Formula; Space group; Functional; Modulus of rigidity (G) [GPa]
TiHfSbO4Cr; P21/c; ML-r2SCAN+rVV10; 58